# Values estimated by a neural network for materials that may not exist (not first-principles results)

Formula & Space group & Method & Refractive index at 589 nm (along c) \\
\hline
TiY3Rb3S8 & R-3m, rhombohedral & ML-r2SCAN shifted to the HSE06 gap & 2.23 \\
LaCaPS & R3m, rhombohedral & ML-r2SCAN shifted to the HSE06 gap & 3.21 \\
TlTcO4NBr & P2_12_12_1, orthorhombic & ML-r2SCAN shifted to the HSE06 gap & 2.24 \\
MoMnO4 & Fmm2, orthorhombic & ML-r2SCAN+U shifted to the HSE06 gap & 2.56 \\
AsO3H3 & R-3, rhombohedral & ML-r2SCAN shifted to the HSE06 gap & 1.69 \\
MoGa2Ra3Cl2O8 & P-1, triclinic & ML-r2SCAN shifted to the HSE06 gap & 1.93 \\
ReSrBaN3 & P6_3/mmc, hexagonal & ML-r2SCAN shifted to the HSE06 gap & 2.25 \\
CdSnTe2 & R3m, rhombohedral & ML-r2SCAN+rVV10 shifted to the HSE06 gap & 4.31 \\
Nd8Te3S9 & Pnma, orthorhombic & ML-r2SCAN+rVV10 shifted to the HSE06 gap & 3.11 \\
Al4C3 & R-3m, rhombohedral & ML-r2SCAN shifted to the HSE06 gap & 2.82 \\
Sc2SrGeN4 & Cmcm, orthorhombic & ML-r2SCAN shifted to the HSE06 gap & 2.71 \\
TiF5 & P2_12_12_1, orthorhombic & ML-r2SCAN+U+rVV10 shifted to the HSE06 gap & 1.61 \\
VLa2Ra2Ba2Br16 & P2_1/c, monoclinic & ML-r2SCAN+rVV10 shifted to the HSE06 gap & 1.88 \\
InZn2Y3S8 & R-3m, rhombohedral & ML-r2SCAN shifted to the HSE06 gap & 2.59 \\
Rh3Ga3Zn5SeO13 & Cm, monoclinic & ML-r2SCAN shifted to the HSE06 gap & 2.30 \\
NbScO4 & I4_1/a, tetragonal & ML-r2SCAN shifted to the HSE06 gap & 2.18 \\
K2PoBr4Cl2 & I4/mmm, tetragonal & ML-r2SCAN shifted to the HSE06 gap + spin-orbit coupling & 2.28 \\
V2Li4O7 & P2_12_12_1, orthorhombic & ML-r2SCAN+U shifted to the HSE06 gap & 1.86 \\
PrInTeO6 & P-31c & ML-r2SCAN shifted to the HSE06 gap & 1.88 \\
VKCl6 & R-3m, rhombohedral & ML-r2SCAN shifted to the HSE06 gap & 3.15 \\
CdSrCaSbP & Cmc2_1, orthorhombic & ML-r2SCAN+rVV10 shifted to the HSE06 gap & 3.68 \\
Mn8Ti2CaO20 & P222_1, orthorhombic & ML-r2SCAN+U+rVV10 shifted to the HSE06 gap & 2.57 \\
PoN2F5 & Immm & ML-r2SCAN+rVV10 shifted to the HSE06 gap & 1.56 \\
RbSH & I4/m, tetragonal & ML-r2SCAN+rVV10 shifted to the HSE06 gap & 1.81 \\
Al2SrO4 & R-3m, rhombohedral & ML-r2SCAN shifted to the HSE06 gap & 1.64 \\
FeZnBi2O6 & R3, rhombohedral & ML-r2SCAN+U shifted to the HSE06 gap & 2.39 \\
CeSrRbF6 & P312, trigonal & ML-r2SCAN shifted to the HSE06 gap & 1.40 \\
RbFeF3 & Cmmm & ML-r2SCAN+U+rVV10 shifted to the HSE06 gap & 1.55 \\
BaTi3B4O12 & C2, monoclinic & ML-r2SCAN+U shifted to the HSE06 gap & 1.97 \\
Ga4BeS7 & Pmn2_1, orthorhombic & ML-r2SCAN shifted to the HSE06 gap & 2.38 \\
K2SeCl4 & I4/mmm, tetragonal & ML-r2SCAN+rVV10 shifted to the HSE06 gap & 1.67 \\
Pd3Ag2S4 & Fddd, orthorhombic & ML-r2SCAN shifted to the HSE06 gap & 4.21 \\